# ML estimates for known or invented materials (not simulated directly)

1. Nb3V9Sb4Se24 (P-1, #2): ML-r2SCAN bulk modulus 44 GPa